At room temperature, Ga3Au4 has an ML-estimated Poisson's ratio of 0.45.

Slide 4: Ca1.19La0.81CoO4 at a glance
ML-estimated energy gap: 1.73 eV

Sample: TlFeAgO3. Known ML-estimated band gap: 1.59 electron volts.

The ML-estimated energy gap associated with Na0.97Ag0.03InO2 is 3.5 electronvolts.

Likewise, Si2.55Ge0.45N3.71O0.22 possesses an ML-estimated thermal conductivity of 57 W/(m K).

ML-estimated atomic volume of Sr3DyNiO6 at 300 K: 14.3 Å³

material=Be3Ga2Ge6O18 (P6/mcc, no. 192), property=ML-estimated refractive index, value=1.68

At 300 K, Zn2SbI has an ML-estimated temperature of fusion of 1100 K.

Here we consider SrMo4O13 (C2/c, no. 15), which has an ML-estimated bulk modulus of 74 gigapascals.

The ML-estimated bandgap of Rb4Cl2O9 has a value of 6.43 eV.

The ML-estimated heat of formation of Ga2CuO4 has a value of -1.88 eV/atom.

Re: ML-estimated fundamental band gap of Ca3Er2(PS4)4
It's 2.76 electron-volts.